Formula & Theory & VBO (film relative to the substrate) [eV] \\
\hline
trigonal CaMg$_{2}$Sb$_{2}$(0001)/cubic Ge(111), coincidence cell 2 & ML-r2SCAN+rVV10 with HSE06 band edges & -0.3 \\